Machine-learning estimates, not calculations

compound; theory; remark; result
Al₄C₃(0001) on RbF(100); surrogate r2SCAN+rVV10; -; work of interfacial separation 0.5 J/m²
P41212 Ti5Si4(001) on P42/mnm MgTa2O6(100); surrogate r2SCAN+rVV10; this method failed a lab check: work of separation; work of interfacial separation 1.9 J/m²
AlP(110) on Mg₃Nb₆O₁₁(11-20); surrogate r2SCAN+rVV10; -; work of interfacial separation 1.4 J/m²
LuMg(100) on Cd(10-11); surrogate r2SCAN+rVV10; -; work of interfacial separation 2.4 J/m²
Y₂Si₂O₇(111)/Ba(110) interface; surrogate r2SCAN+rVV10; this method failed a lab check: a work of adhesion's change between two substrates; work of separation (WoS) 0.9 J/m²
NbP(001) on CdP₂(100); surrogate r2SCAN+rVV10; this method failed a lab check: work of separation; work of interfacial separation 2.4 J/m²
BaS₃(100) on Cs₂P₃(001); surrogate r2SCAN+rVV10; -; work of interfacial separation 0.4 J/m²
Pc Ag2ZnSiS4(010) on Pmn21 Ag3AsS4(010); surrogate r2SCAN+rVV10; -; work of interfacial separation 0.7 J/m²
NdCd(100) on TiN(100); surrogate r2SCAN+rVV10; -; work of interfacial separation 1.6 J/m²
CuAu₃(110) on V₃Si(100); surrogate r2SCAN+rVV10; -; work of interfacial separation 3.6 J/m²
NiB(010) on TiC(100); surrogate r2SCAN+rVV10; -; work of interfacial separation 2.6 J/m²
I4/mcm Ta5Si3(101) on I4/mmm NbPd3(112); surrogate r2SCAN+rVV10; -; work of interfacial separation 4.2 J/m²
Be(0001) on LiTaO3(10−10) (lithium niobate structure); surrogate r2SCAN+rVV10; this method failed a lab check: a work of adhesion's change between two substrates; work of separation (WoS) 0.9 J/m²
YB₁₂(100) on AgScSe₂(10-14); surrogate r2SCAN+rVV10; this method failed a lab check: work of separation; work of interfacial separation 1.1 J/m²
Fd-3m ZrMo2(110) on P63/mmc Mo2GaC(10-10); surrogate r2SCAN+rVV10; -; work of interfacial separation 4.1 J/m²
Cu₃Au(100) on NdCd(100); surrogate r2SCAN+rVV10; -; work of interfacial separation 3.2 J/m²
P63/mmc LiO(11-20) on R-3m Sr3P2O8(01-12); surrogate r2SCAN+rVV10; -; work of interfacial separation 1.4 J/m²
Pnma ZrGe(110) on R-3m MoB2(10-14); surrogate r2SCAN+rVV10; -; work of interfacial separation 2.7 J/m²
TiAl(110) on SrP(10-10); surrogate r2SCAN+rVV10; this method failed a lab check: work of separation; work of interfacial separation 1.8 J/m²
ZrTe₃(001) on Na₂Se(111); surrogate r2SCAN+rVV10; this method failed a lab check: work of separation; work of interfacial separation 0.3 J/m²
CoGa(110) on bcc W(110); surrogate r2SCAN+rVV10; -; work of interfacial separation 4.7 J/m²
CoGa₃(100) on cubic CuI(110); surrogate r2SCAN+rVV10; this method failed a lab check: work of separation; work of interfacial separation 0.9 J/m²
AlTi₄N₃(0001) on MgMoN₂(0001); surrogate r2SCAN+rVV10; this method failed a lab check: work of separation; work of interfacial separation 2.4 J/m²
BaAg₅(0001) on Al₄C₃(0001); surrogate r2SCAN+rVV10; this method failed a lab check: work of separation; work of interfacial separation 1.3 J/m²
KBr(001)/Sr(001) interface; surrogate r2SCAN+rVV10; this method failed a lab check: a work of adhesion's change between two substrates; work of separation (WoS) 0.3 J/m²
Ta(110) on Sr₃BiN(110); surrogate r2SCAN+rVV10; this method failed a lab check: work of separation; work of interfacial separation 0.9 J/m²
Pm-3m CoAl(110) on Fm-3m NaBr(100); surrogate r2SCAN+rVV10; this method failed a lab check: work of separation; work of interfacial separation 0.3 J/m²
P63/mmc Nb2GaC(0001) on Pnma LaLuO3(100); surrogate r2SCAN+rVV10; this method failed a lab check: work of separation; work of interfacial separation 2.1 J/m²
Pnma Ni2Si(100) on I222 Ag2BaSnS4(001); surrogate r2SCAN+rVV10; this method failed a lab check: work of separation; work of interfacial separation 1.8 J/m²
Bi₂Ru₂O₇(111) on tetragonal HfO₂(101); surrogate r2SCAN+rVV10; this method failed a lab check: work of separation; work of interfacial separation 2.3 J/m²
Zr₂Si(101) on Ti₂GaC(0001); surrogate r2SCAN+rVV10; -; work of interfacial separation 3.5 J/m²
Na₂S(110) on Mg₂Sn(110); surrogate r2SCAN+rVV10; -; work of interfacial separation 1.1 J/m²